Estimates for ideal, clean interfaces

According to surrogate r2SCAN+rVV10, CaZn2P2(10-11) on top of OsAl2(110) has a work of separation (WoS) of 1.49 J/m^2.
According to surrogate r2SCAN+rVV10, P63/mmc Co(0001) on P4/mmm TiAl(110) has a work of separation (WoS) of 4.08 J/m^2.
According to surrogate r2SCAN+rVV10, LuRh2(110) on top of Ca2PI(0001) (remark: this method failed a lab check: work of separation) has a work of separation (WoS) of 0.74 J/m^2.
According to surrogate r2SCAN+rVV10, hafnium digermanide (010) on top of bismuth oxychloride (001) (remark: this method failed a lab check: work of separation) has a work of separation (WoS) of 1.09 J/m^2.